Approximate values: calculated results with some random noise added.

Applied to Hf on Zr's site next to Mg on Zr's site in monoclinic ZrO2 (P21/c), approximate DFT (r2SCAN) gives the metastable (-/2-) CTL above the VBM as about 0.05 eV.
According to approximate DFT (r2SCAN), the metastable (-/2-) CTL above the VBM for a Ge–F defect pair (Ge_Zr–Fᵢ) in m-O₂Zr (remark: Ge_Zr–F_i can rearrange into a lower defect) equals about 3.31 eV.
The approximate hybrid DFT (HSE06) result for the metastable (5-/6-) CTL above the VBM of a P–P defect pair (PSi–PSi) in HfO₄Si (I4₁/amd) (remark: some electrons of P_Si–P_Si(-6) may be the host's own; P_Si–P_Si(-6) may not be converged; the host may rearrange around P_Si–P_Si(-6)) is 6.2 eV.
For a Si–vacancy defect pair (SiZr–VZr) in monoclinic O₂Zr (P2₁/c), the approximate DFT (r2SCAN) metastable (-/2-) CTL above the VBM is 0.87 eV.
Turning to Zn vacancy in InGaZnO4 (P2/m, an ordered alloy), the approximate PBE0 metastable (-/2-) CTL above the VBM amounts to about 1.5 eV.
For a La–N defect pair (LaZr–NO) in zircon (O₄SiZr), approximate DFT (r2SCAN) gives the metastable (2+/+) CTL above the VBM as 0.5 eV.
